Neural-network predictions for real and hypothetical materials.

glassy Al-Sr-La-O (cation ratio Al:Sr:La = 47:42:11)
functional: ML-r²SCAN
remark: a learned potential made the glass
low-frequency dielectric constant: 12.2